Estimates, from a fitted model

# ML-estimated a lattice parameter [ångströms]; ML-estimated Debye temperature [K]; ML-estimated thermal conductivity [W/m·K]; ML-estimated average volume per atom [Å³]
cubic CEuRu₃ (No. 221) | 4.115 320 12 14.34
cubic CuNi₃O₄ (No. 223) | 4.337 490 11 9.29
LiAlS2 (I4/mcm) | 5.786 410 9 19.48
hexagonal Ti₀.₉₂Al₀.₀₈ (No. 194) | 6.265 420 9 17.34
cubic LiBr₀.₇₅Cl₀.₂₅ (No. 225) | 5.795 280 1.4 20.1
cubic Fe₀.₄₃Ni₀.₅₇ (No. 225) | 5.841 420 90 11.57
trigonal BaCa₂As₁.₉₄Bi₀.₀₆ (No. 164) | 4.971 250 2.6 32.6
cubic SnHg₅.₇Li₀.₃As₄Br₆ (No. 198) | 11.10 130 0.43 28.3